Output of a DFT surrogate for materials that may not exist.

[ML-r2SCAN with HSE06 band edges] RbK4CuO2Se (P4/mmm), substitutional Tm impurity at the Se site, at the defect's most favorable μ limit (remark: further charges may be stable): defect formation energy at the valence band maximum (q = +2) = 2.38 eV
[ML-r2SCAN] NaBiO3 (R-3): refractive index n = 2.00
[ML-r2SCAN] Y6Mg3Mn15Al10 (P4/m): average imaginary part of the interband relative permittivity (800–2500 nm) = 37.5
[ML-r2SCAN+rVV10 shifted to the HSE06 gap] Rb2Te5 (Cmcm): refractive index extrapolated to infinite wavelength = 3.42